To the reader: each result here is what a machine-learned model estimates the named functional would give, not a calculation or measurement. Some random noise has been added.

The pair dissociation energy (energy needed to split the neutral pair into isolated neutral defects) for the nearest-neighbour pair of a single Ta interstitial and Zr at a site normally held by Hf in monoclinic HfO2, according to ML-predicted HSE06, is about 1.1 eV.
Turning to an interstitial Cr atom directly beside substitutional Cl on the As site in AlAs, the ML-predicted HSE06 pair dissociation energy (energy needed to split the neutral pair into isolated neutral defects) amounts to about -0.01 eV.
If you need the relaxed separation energy per unit area for Ta3N5(110) (pseudobrookite structure) covered first with O at 8.9 atoms per nm² and then with Pt(111) (remark: this method failed its lab check), ML-predicted r2SCAN+rVV10 gives about 1.1 J/m2.
Within ML-predicted HSE06, the pair dissociation energy (energy needed to split the neutral pair into isolated neutral defects) for one Ru atom in an interstitial position as a nearest neighbour of one Nb atom in an interstitial position in Si (Fd-3m) comes to 1.4 eV.
The value we adopt for the ML-predicted HSE06 pairwise binding energy of the F_O substitutional defect and Au at an interstitial site on neighbouring sites in cuprite Cu2O (remark: all defects neutral) is 2.6 eV.
Here the interfacial work of separation (both surfaces relaxed, impurity retained by the one that binds it more strongly) for the Cu(111)/Ni2Si(210) (Co2Si structure) interface with 11.3 atoms of O per square nanometre (remark: not checked against measurements) is given by ML-predicted r2SCAN as about 0.9 J/m2.
For substitutional Si on the P site and substitutional Au on the In site on neighbouring sites in zinc-blende InP (remark: all defects neutral), ML-predicted HSE06 gives the pair binding energy as 0.9 eV.
Next is a complex of one Pd atom in an interstitial position and Pd at an interstitial site at nearest-neighbour separation in GaAs (F-43m), where ML-predicted HSE06 puts the binding energy (neutral pair relative to its separate neutral parts, positive if bound) at 1.2 eV.
At the ML-predicted r2SCAN level, the bulk-to-interface segregation energy for an interface between TiAl2 and Si(111) containing P occupying one Si site (remark: an idealized interface) is -0.72 eV.
Based on ML-predicted HSE06, the neutral binding energy (referenced to the two isolated neutral defects, positive if pairing is favoured) for Si substituting for Zr and a single Mn interstitial in adjacent positions in the monoclinic ZrO2 lattice is estimated at 2.4 eV.
Note that the ML-predicted HSE06 binding energy (neutral pair relative to its separate neutral parts, positive if bound) for the first-neighbour pair formed by substitutional Te on the O site and a single Mn atom replacing Al in θ-Al2O3 is about 1.8 eV.
In the ML-predicted r2SCAN description of Ti-ended Ti2AlN(0001) (211 MAX structure) coated with Ir(111), with 1.3e15 atoms/cm² of O at the boundary (remark: not checked against measurements), the relaxed film-substrate work of separation is 0.09 J/m2.
The ML-predicted HSE06 number for the neutral binding energy (referenced to the two isolated neutral defects, positive if pairing is favoured) of one W atom in an interstitial position and the Ca_In substitutional defect side by side in InP (F-43m) is 1.9 eV.
The ML-predicted r2SCAN prediction for the segregation energy per dopant atom of the Fe interstitial at the boundary between Si(001) and a film of amorphous Zr0.9Al0.1O1.95 (remark: an idealized interface; a learned potential made the glass) is about 0.29 eV.
ML-predicted r2SCAN+rVV10 | the Ir(001)/TiN(001) (rock salt structure) interface with 8.7e14 B atoms per square centimetre (remark: this method has passed no lab check, and failed one on pairs that react) | impurity-modified work of separation | 3.1 J/m²
For the impurity-modified work of separation for Rh(111) on Ti-ended Ti3SiC2(0001) (312 MAX structure) with 1.4e15 atoms/cm² of Al between them (remark: this method has passed no lab check, and failed one on pairs that react), the ML-predicted r2SCAN+rVV10 value is 4.38 J/m2.
